A fitted model's guesses (not first-principles results)

1. TlAlSiO4 (R3c): ML-r²SCAN formation energy -2.71 eV per atom
2. HfZrTi2Mo2O14 (F-43m): ML-r²SCAN+rVV10 formation energy -2.91 eV per atom
3. NiVCl₆ (P1): ML-r²SCAN+U+rVV10 formation energy -1.12 eV per atom
4. Mo₄Te₃ (Cccm): ML-r²SCAN+rVV10 formation energy -0.11 eV per atom
5. Mg₅Co₈Ni₃P₄O₃₂ (I23): ML-r²SCAN+U formation energy -1.84 eV per atom
6. SrNa₂Se₆ (Pnnm): ML-r²SCAN+rVV10 formation energy -0.96 eV per atom
7. AgZnF₆ (P3̄1m): ML-r²SCAN formation energy -1.53 eV per atom
8. Y₄AuSe₂S (P2/m): ML-r²SCAN formation energy -1.81 eV per atom
9. (N2O)(SeO2F2)2 (P1): ML-r²SCAN+rVV10 formation energy -0.83 eV per atom
10. SrPtAs₂ (Cmcm): ML-r²SCAN formation energy -0.91 eV per atom
11. Mg₃Pt₄Si₂ (Imm2): ML-r²SCAN formation energy -0.81 eV per atom
12. AgBi4Te2 (R-3m): ML-HSEsol formation energy -0.07 eV per atom
13. Cu2Si2O5 (Ccc2): ML-r²SCAN+U+rVV10 formation energy -2.14 eV per atom
14. Cr₈Pt (I4/mmm): ML-r²SCAN formation energy -0.02 eV per atom
15. Cs₂PdC₂H₂ (Cmmm): ML-r²SCAN formation energy -0.17 eV per atom
16. CaZn₃S₄ (Cm): ML-r²SCAN formation energy -1.19 eV per atom